A fitted model's guesses.

[ML-r2SCAN] a-SiO₂/a-HfO₂ (oxide layer: 75% Mo + 25% Ge) (remark: a learned potential made the glass; this method failed a lab check; the HfO2 is largely crystalline): threshold shift = -0.200 V
[ML-r2SCAN] largely disordered Sn₃Mo/a-Al₂O₃ gate stack (remark: a learned potential made the glass; this method failed a lab check): effective work function = 4.24 eV
[ML-r2SCAN] Sc3HfO5(OH)3 (space group P21/m): mean electron effective mass = 2.16 m_e
[ML-r2SCAN] trigonal Sr₃Ca₁₂AlO₁₀ (space group P3̄m1, trigonal): shear modulus = 37.5 GPa